Learned estimates of DFT results for possibly hypothetical materials (not simulated directly)

When a-Dy<sub>2</sub>Zn<sub>2</sub>O<sub>5</sub> in contact with monolayer MoS<sub>2</sub> is calculated with ML-r2SCAN with hybrid band edges (remark: a learned potential made the glass; this method failed a lab check; 4f levels left out), the conduction band offset (barrier for electrons) is 2.09 eV.
When a (0001)-oriented surface of yttrium zirconium nitride (YZr<sub>2</sub>N<sub>3</sub>) [P-3m1, #164] is calculated with ML-DFT (r2SCAN), the surface energy σ is 2.45 J/m2.
We ran ML-r2SCAN+rVV10 on V<sub>Cs</sub><sup>0</sup> in cesium calcium zinc sulfide (Cs<sub>2</sub>CaZn<sub>2</sub>S<sub>4</sub>) [C2/m, #12] (Cs-rich) and found that its formation energy is 3.86 eV.
When GeO<sub>5</sub>TaTl [Pnma, #62] is calculated with ML-r2SCANh, the ε<sub>∞</sub> is 4.05.
We ran ML-DFT (r2SCAN) on a (010)-oriented surface of scandium sesquisulfide [C2/m, #12] (from the bulk band edges) and found that its ionization potential (IP) is 5.63 eV.
When a (10-12)-oriented surface of AlGaO<sub>6</sub>Te [P-31c, #163] is calculated with ML-DFT (r2SCAN), the surface energy σ is 1.45 J/m2.
When the interface of BaSn<sub>0.25</sub>Ti<sub>0.75</sub>O<sub>3</sub> with BaTiO<sub>3</sub> grown on KTaO<sub>3</sub>(001) is calculated with an ML model of a dielectric-dependent hybrid+SOC (remark: this method failed a lab check), the E<sub>v</sub>(BaSn<sub>0.25</sub>Ti<sub>0.75</sub>O<sub>3</sub>) - E<sub>v</sub>(BaTiO<sub>3</sub>) is -0.33 eV.
When non-crystalline C<sub>0.72</sub>B<sub>0.2</sub>H<sub>0.08</sub> (mass density 2.493 g cm⁻³) is calculated with ML-r2SCAN+rVV10 (remark: a learned potential made the glass), the E-modulus is 356 GPa.
We ran ML-r2SCAN+rVV10 on Bi<sub>8</sub>Na<sub>3</sub>Nb<sub>6</sub>O<sub>3</sub>Se<sub>16</sub> [P3m1, #156] and found that its formation enthalpy is -0.99 eV atom⁻¹.
When scandium bismuth antimonide (Sc<sub>10</sub>Bi<sub>3</sub>Sb<sub>3</sub>) [P-62m, #189] is calculated with ML-DFT (PBEsol), the bulk modulus is 78 GPa.
When monolayer SnSe/RuAl(110) is calculated with ML-r2SCAN+rVV10, the unrelaxed interfacial cleavage energy is 2.73 J/m2.
When intermetallic TaV<sub>2</sub>Rh [Ama2, #40] is calculated with ML-DFT (r2SCAN), the formation enthalpy is -0.35 eV atom⁻¹.
When a (201)-oriented surface of indium bismuth telluride (In<sub>4</sub>BiTe<sub>2</sub>) [C2/m, #12] is calculated with ML-RPBE, the E<sub>ads</sub>(S) from RPBE is 0.00 eV.
We ran ML-r2SCAN+rVV10 on CuLi<sub>2</sub>PSe<sub>4</sub> [I-4, #82] and found that its valence-band hole effective mass is 1.21 m_0.
When the ScAlO<sub>3</sub>(001)/Ba<sub>3</sub>GeO(010) interface is calculated with ML-r2SCAN+rVV10 with HSE06 band edges, the E<sub>v</sub>(ScAlO<sub>3</sub>) - E<sub>v</sub>(Ba<sub>3</sub>GeO) is -4.54 eV.
We ran ML-hybrid DFT (HSE06) on SrTeO4 [P21/c] and found that its predicted VBM–CBM gap is 4.20 eV.
We ran ML-r2SCAN+U on calcium manganese palladium oxide (Ca<sub>2</sub>MnPdO<sub>5</sub>) [Pnma, #62] and found that its shear modulus of elasticity is 55 GPa.
When Ga<sub>2</sub>PoS<sub>4</sub> [I4/m, #87] is calculated with ML-DFT (r2SCAN), the valence-band hole effective mass is 1.36 m_0.
We ran ML-r2SCAN+U on lutetium iron indium oxide (Lu<sub>2</sub>FeInO<sub>6</sub>) [P2<sub>1</sub>/c, #14] and found that its bulk modulus is 188 GPa.
When non-crystalline Ga<sub>12</sub>Ge<sub>41</sub>Se<sub>44</sub>Si<sub>3</sub> is calculated with an ML model of a learned potential, the volumetric mass density is 4.67 g/cc.
We ran ML-r2SCAN+rVV10 with HSE06 band edges on Co(0001) on Ta2O5(110) (B-type pentoxide structure) and found that its Φ<sub>Bn</sub> is 1.75 eV.
We ran ML-r2SCAN+rVV10 on a Nb(110) coating on Zr-terminated aluminium diboride-type ZrB<sub>2</sub>(0001) (remark: this method failed a lab check) and found that its separation work is 4.26 J/m2.
We ran ML-r2SCAN+rVV10 on SrV<sub>2</sub>O<sub>6</sub>(100) on top of MgBr<sub>2</sub>(0001) (remark: this method failed a lab check) and found that its ideal work of separation (W<sub>sep</sub>) is 0.12 J/m2.
When non-crystalline Ge<sub>33</sub>Sb<sub>8</sub>Se<sub>43</sub>Si<sub>16</sub> is calculated with ML-r2SCAN+D3 (remark: a learned potential made the glass), the predicted E<sub>gap</sub> (excl. tail states) is 1.39 eV.